Estimates for ideal, clean interfaces

P$\bar{6}$2m TaN (10$\bar{1}$0)/Pmmn TaNi$_{3}$ (001) stack by estimated r²SCAN+rVV10 → ideal work of separation 4.28 J m⁻²
Im-3m Na(110) on P63/mmc Zr(10-11) by estimated r²SCAN+rVV10 → ideal work of separation 1.27 J m⁻²
Pm$\bar{3}$m YPd$_{3}$ (100)/P2$_{1}$/m MoTe$_{2}$ (001) stack by estimated r²SCAN+rVV10 → ideal work of separation 1.56 J m⁻²
P$\bar{3}$m1 HfTe$_{2}$ (0001)/Cmcm DyCl$_{3}$ (021) stack by estimated r²SCAN+rVV10 (remark: this method failed a lab check: work of separation) → ideal work of separation 0.17 J m⁻²
Pmn2$_{1}$ Ag$_{3}$PSe$_{4}$ (010)/P$\bar{3}$m1 MgBr$_{2}$ (0001) stack by estimated r²SCAN+rVV10 → ideal work of separation 0.21 J m⁻²
F$\bar{4}$3m TiCoSb (110)/F$\bar{4}$3m LiZnN (110) stack by estimated r²SCAN+rVV10 → ideal work of separation 2.11 J m⁻²
P2$_{1}$3 RhSi (100)/R$\bar{3}$m PtCoO$_{2}$ (11$\bar{2}$0) stack by estimated r²SCAN+rVV10 → ideal work of separation 2.4 J m⁻²
Imm2 Cu$_{2}$SnTe$_{3}$ (010)/P2$_{1}$/m Ta$_{2}$Se$_{3}$ (10$\bar{1}$) stack by estimated r²SCAN+rVV10 → ideal work of separation 0.31 J m⁻²